Properties predicted by machine learning for real and hypothetical materials (not simulated directly).

According to ML-r2SCAN, tetragonal Ru₄Ta₃Ca (space group I4/mmm, tetragonal) has a cohesive energy of the solid of 6.74 eV per atom.
At the ML-r2SCAN level, orthorhombic Ca₂SrO₃ (space group Imma, orthorhombic) shows a cohesive energy of the solid of 5.52 eV per atom.
According to ML-r2SCAN+rVV10, tetragonal TiMgZn₂Se₄ (space group P4̄2m, tetragonal) has a cohesive energy of the solid of 3.58 eV per atom.
According to ML-r2SCAN, triclinic Si₂Ni₄Sn₂Se₃S₉ (space group P1, triclinic) has a cohesive energy of the solid of 3.95 eV per atom.
According to ML-r2SCAN+rVV10, Nb2GeO7 (space group P21) has a cohesive energy of the solid of 6.35 eV per atom.
According to ML-r2SCAN+rVV10, rhombohedral Sr₆SbIO₁₂ (space group R3̄m, rhombohedral) has a cohesive energy of the solid of 4.96 eV per atom.
According to ML-r2SCAN, tetragonal AgAlMgCa₁₀ (space group I4/mmm, tetragonal) has a cohesive energy of the solid of 2.29 eV per atom.
According to ML-r2SCAN, tetragonal TaTi₆AuSr₁₆O₃₂ (space group P4/mmm, tetragonal) has a cohesive energy of the solid of 6.01 eV per atom.
According to ML-r2SCAN, K3TlO3 (space group P21/c) has a cohesive energy of the solid of 3.13 eV per atom.
At the ML-r2SCAN level, tetragonal Li₂LaAs₂ (space group P4/nmm, tetragonal) shows a cohesive energy of the solid of 3.71 eV per atom.
According to ML-r2SCAN+rVV10, trigonal Sc₂LiO₂N (space group P3̄m1, trigonal) has a cohesive energy of the solid of 6.32 eV per atom.
According to ML-r2SCAN, LaPt2Ga5 (space group Immm) has a cohesive energy of the solid of 4.49 eV per atom.
At the ML-r2SCAN+rVV10 level, Sr5Zn2Sb5 (space group I4/mmm) shows a cohesive energy of the solid of 3.25 eV per atom.
At the ML-r2SCAN+rVV10 level, monoclinic Y₂AsN (space group P2/c, monoclinic) shows a cohesive energy of the solid of 5.91 eV per atom.
At the ML-r2SCAN level, monoclinic Ga₂AuY₂ (space group C2/m, monoclinic) shows a cohesive energy of the solid of 4.31 eV per atom.
According to ML-r2SCAN, cubic Zn₂PdIn (space group Fm3̄m, cubic) has a cohesive energy of the solid of 2.56 eV per atom.